# Approximate values from a learned model for possibly hypothetical materials (not simulated directly)

When Fr2LiLuI6 (R-3m) is calculated with ML-r2SCAN+rVV10 (remark: without LO-TO splitting), the highest Γ-point phonon frequency is 206 cm⁻¹.